Estimated by a model fitted to DFT

- Zr-terminated orthorhombic perovskite-type CaZrO3(010)/Ba(110) interface: surrogate r2SCAN+rVV10 (remark: this method failed a lab check: a work of adhesion's change between two substrates) work of separation 1.15 J m-2
- CaF2(111) covered by Sb(0001): surrogate r2SCAN+rVV10 (remark: this method failed a lab check: work of separation) work of separation 0.23 J m-2
- RhSi(110) covered by CoSn2(110): surrogate r2SCAN+rVV10 work of separation 2.51 J m-2
- Ga2O3(100) (β-gallia type)/Be(0001) interface: surrogate r2SCAN+rVV10 (remark: this method failed a lab check: a work of adhesion's change between two substrates) work of separation 0.62 J m-2
- Ba(110) on TiSi2(001) (C49 structure): surrogate r2SCAN+rVV10 (remark: this method has passed no lab check, and failed one on pairs that react) work of separation 1.55 J m-2
- P63/mcm Sc5Ge3(10-10) on Pnma GdScO3(001): surrogate r2SCAN+rVV10 (remark: this method failed a lab check: work of separation) work of separation 2.45 J m-2
- Rb3AuO(110) covered by Mo2GaC(0001): surrogate r2SCAN+rVV10 (remark: this method failed a lab check: work of separation) work of separation 0.57 J m-2
- NbBO4(110) covered by Zn(0001): surrogate r2SCAN+rVV10 (remark: this method failed a lab check: work of separation) work of separation 0.55 J m-2
- InP(110) covered by AlB2(10-12): surrogate r2SCAN+rVV10 (remark: this method failed a lab check: work of separation) work of separation 1.18 J m-2
- ZnRh2O4(110) covered by RbO(001): surrogate r2SCAN+rVV10 work of separation 1.12 J m-2
- V(110) covered by CrO2(110): surrogate r2SCAN+rVV10 work of separation 4.41 J m-2
- CuAl2-type Ni2B(101)/Pb(111) interface: surrogate r2SCAN+rVV10 (remark: this method has passed no lab check, and failed one on pairs that react) work of separation 2.4 J m-2
- Pnma SrNbO3(010) on F-43m SiGe(110): surrogate r2SCAN+rVV10 (remark: this method failed a lab check: work of separation) work of separation 1.64 J m-2
- P63/mmc Be(10-10) on Fd-3m C(111): surrogate r2SCAN+rVV10 (remark: this method failed a lab check: work of separation) work of separation 4.25 J m-2
- SmRh(100) covered by Zr3AlN(021): surrogate r2SCAN+rVV10 work of separation 4.31 J m-2
- BaAgSb(0001) covered by Y5Ge3(10-10): surrogate r2SCAN+rVV10 (remark: this method failed a lab check: work of separation) work of separation 1.09 J m-2
- CoB(110) covered by WSi2(001): surrogate r2SCAN+rVV10 work of separation 4.01 J m-2
- NbRu(111) covered by Na(110): surrogate r2SCAN+rVV10 work of separation 1.67 J m-2
- TiAl3(101) covered by HoRh(110): surrogate r2SCAN+rVV10 work of separation 3.07 J m-2
- 1T'-MoTe2(001) covered by Ti8C5(0001): surrogate r2SCAN+rVV10 work of separation 2.34 J m-2
- AlInAs2(100) [zincblende (110)] covered by Hf2S(10-10): surrogate r2SCAN+rVV10 (remark: this method failed a lab check: work of separation) work of separation 1.36 J m-2
- Ta5Ge3(110) covered by ScSe(100): surrogate r2SCAN+rVV10 work of separation 1.91 J m-2
- LiOH(001) covered by PrPt2(100): surrogate r2SCAN+rVV10 (remark: this method failed a lab check: work of separation) work of separation 0.89 J m-2
- P213 CoSi(111) on P2/c GdTaO4(010): surrogate r2SCAN+rVV10 (remark: this method failed a lab check: work of separation) work of separation 1.16 J m-2